RbAgAuF$_{6}$ (Cmce) | ML-HSE06 | electronic dielectric constant 2.79
Sr$_{3}$WO$_{5}$Cl$_{2}$ (Cmcm) | ML-r2SCAN | electronic dielectric constant 3.12
Sr4ZnCdHg2Se8 (P21/c) | ML-HSE06 | electronic dielectric constant 6.17
Cu$_{3}$Sr$_{4}$O$_{7}$ (Immm) | ML-HSE06 | electronic dielectric constant 4.54
BaFe$_{2}$Ge$_{2}$Se$_{6}$S (P$\bar{1}$) | ML-HSE06, on the structure from r2SCANh | high-frequency dielectric constant (HSE06) 6.40
Li$_{2}$Ga$_{2}$GeS$_{6}$ (Fdd2) | ML-HSE06 | electronic dielectric constant 4.56
Mg2RuF6 (P42/mnm, no. 136) | ML-r2SCAN | ion-clamped dielectric constant (r²SCAN) 2.41
AlAsF$_{4}$ (Cm) | ML-r2SCAN | ion-clamped dielectric constant (r²SCAN) 2.49
Mg$_{2}$Si$_{2}$AsSb$_{3}$ (C2) | ML-r2SCAN | electronic dielectric constant 10.8
NaSmTe$_{2}$ (R$\bar{3}$m) | ML-r2SCAN and r2SCAN+rVV10 | electronic dielectric constant 6.77
CaAgPO$_{4}$ (R3c) | ML-HSE06 | electronic dielectric constant 2.84
Ra3(SbO4)2 (P-3m1) | ML-r2SCAN | electronic dielectric constant 3.35
Au2ZnPtO6 (P21/c) | ML-HSE06 | electronic dielectric constant 6.62
Rb$_{2}$CuVS$_{4}$ (Fddd) | ML-r2SCAN | ion-clamped dielectric constant (r²SCAN) 4.50
SrCoRuO$_{6}$ (P312) | ML-r2SCAN+U and HSE06 | electronic dielectric constant 7.42
Mg$_{2}$Sn$_{3}$O$_{8}$ (C2/m) | ML-r2SCAN | electronic dielectric constant 3.42
KBi(SO$_{4}$)Cl$_{2}$ (P2$_{1}$2$_{1}$2$_{1}$) | ML-r2SCANh | electronic dielectric constant 2.93
AlAgSeO5 (C2/m) | ML-HSE06 | electronic dielectric constant 3.24
Li8Ti4Mn9Pt3O32 (I-4m2) | ML-HSE06, on the structure from r2SCAN+U | electronic dielectric constant 5.13
Li2CeN2 (P-1) | ML-HSE06 | electronic dielectric constant 6.66
Cd2TeIBr2 (P21/c) | ML-r2SCAN | ion-clamped dielectric constant (r²SCAN) 4.87
barium divanadate (P$\bar{1}$) | ML-r2SCAN | ion-clamped dielectric constant (r²SCAN) 3.44
Pb$_{2}$H$_{4}$N$_{8}$O$_{2}$Cd (C2/c) | ML-HSE06 | electronic dielectric constant 3.82
RbCuCrF6 (Im-3) | ML-r2SCAN+U and HSE06 | electronic dielectric constant 2.33
Ca$_{3}$Be$_{4}$Si$_{4}$B$_{4}$O$_{21}$ (Pmn2$_{1}$) | ML-r2SCAN | electronic dielectric constant 2.87
La$_{2}$AlVO$_{6}$ (P2$_{1}$/c) | ML-HSE06 | electronic dielectric constant 4.49
Ag$_{2}$BeSiSe$_{4}$ (I$\bar{4}$2m) | ML-r2SCAN | electronic dielectric constant 6.95
Ba$_{3}$B$_{2}$P$_{4}$ (P2$_{1}$2$_{1}$2$_{1}$) | ML-HSE06 | electronic dielectric constant 6.39
YWO$_{3}$N (P4$_{1}$) | ML-HSE06, on the structure from r2SCAN | high-frequency dielectric constant (HSE06) 4.64
Pb$_{2}$Ti$_{3}$O$_{8}$ (C2/m) | ML-HSE06 | electronic dielectric constant 5.22
S2 Se1 Sr4 Te1 (#10) | ML-r2SCAN and r2SCAN+rVV10 | electronic dielectric constant 4.73
HgP2 (P63/mmc) | ML-HSE06 | electronic dielectric constant 19.3